Estimates, from a fitted model

# ML-estimated second-order elastic constant C33 [gigapascals]; ML-estimated melting temperature T_m [K]; ML-estimated formation enthalpy [eV/atom]; ML-estimated compression modulus [GPa]
La$_3$Ti$_8$Ag$_6$ is 132 1300 -0.07 79
Mg$_{0.063}$Zr$_{0.063}$Al$_{0.874}$N$_{0.96}$P$_{0.04}$ is 311 2200 -1.57 180
BaNiC$_2$O$_6$ is 84 1400 -2.01 72
Ho$_{0.99}$Ti$_{0.01}$ is 78 1700 -0.07 41
Co0.86Te0.85As0.15 is 103 1200 -0.21 59
Zr2ScRh2N15 is 172 1200 -0.14 90
Dy3V4P3O22 is 234 1500 -2.90 100
Dy2NiTl is 98 1300 -0.48 72
K$_2$Nd$_2$Ti$_2$WO$_{11}$ is 155 1800 -3.08 110
BaSr$_2$Sb$_5$F$_{23}$ is 54 780 -2.96 32
ZnIF is 28.0 800 -1.64 23
LiSe$_6$ (P6/mmm) is 63 530 -0.26 17
CdOsF6 (R-3) is 52 750 -2.03 19
ZnBrF is 40.1 820 -1.85 32
Mg0.056Hf0.056Al0.817Ga0.071N is 332 2300 -1.56 190
LaRu$_{0.4}$Os$_{1.6}$Si$_2$ is 184 2300 -0.73 140
TbCu₂Ni₂C is 235 1300 -0.25 140
NaLuF$_4$ (I4$_1$/a) is 135 1200 -3.97 75
FeGeS$_3$ is 59 1100 -0.53 39
Ti3N4 is 462 2200 -1.55 250
Mg$_{0.0554}$Zn$_{0.0006}$Hf$_{0.056}$Al$_{0.888}$N is 334 2400 -1.62 190
In$_{0.97}$Ga$_{0.03}$N (P6$_3$mc) is 250 1600 -0.10 130
InTaS4 is 79 1300 -0.90 43
RbNaSO$_4$ is 71 1000 -2.09 35
P0.1As0.9 is 49.7 790 0.00 38
KP$_3$ is 29.4 770 -0.31 14
LaNbS$_4$ is 122 1600 -1.64 67
Na3Ta3Pb2O11 is 147 1500 -2.50 100
PrZn$_3$ is 119 1200 -0.39 68
CrNiO$_2$ is 472 2000 -1.70 170
Hf$_7$Cd$_2$H$_6$O$_{19}$ is 219 1600 -2.76 140
GeCo$_3$ (I4/mmm) is 305 1300 -0.12 190